Output of a DFT surrogate for known or invented materials (not first-principles results):

Calculations on SrSiSn6P10 [R-3m] with ML-r²SCAN with spin–orbit coupling yield a hole-band spin splitting of 0.00 meV.
Calculations on C15H14Br2As2O3 [P-1] with ML-r²SCAN with spin–orbit coupling yield a hole-band spin splitting of 0.00 meV.
Calculations on Rb2SrSnCl6 [P21/c] with ML-r²SCAN with spin–orbit coupling yield a hole-band spin splitting of 0.00 meV.
Calculations on CoPtTaO6 [P42nm] with ML-r²SCAN with spin–orbit coupling yield a hole-band spin splitting of 23.34 meV.
Calculations on TlC3O3 [Fddd] with ML-r²SCAN with spin–orbit coupling yield a hole-band spin splitting of 0.00 meV.
Calculations on Cd2(SiN2)F2 [C2/m] with ML-r²SCAN with spin–orbit coupling yield a hole-band spin splitting of 0.00 meV.
With ML-r²SCAN with spin–orbit coupling, we obtain for ordered GaAgSe1.5S4.5 [P212121] a hole-band spin splitting of 0.73 meV.
Calculations on NaTaSe3 [C2] with ML-r²SCAN with spin–orbit coupling yield a hole-band spin splitting of 25.08 meV.
Calculations on Fr5NaI6 [P21/m] with ML-r²SCAN with spin–orbit coupling yield a hole-band spin splitting of 0.00 meV.
With ML-r²SCAN with spin–orbit coupling, we obtain for S7H8O5 [C2/c] a hole-band spin splitting of 0.00 meV.
With ML-r²SCAN with spin–orbit coupling, we obtain for Gd2Zr2O7 [C2/m] a hole-band spin splitting of 0.01 meV.
Calculations on Pd2Bi2O7 [P3m1] with ML-r²SCAN with spin–orbit coupling yield a hole-band spin splitting of 16.92 meV.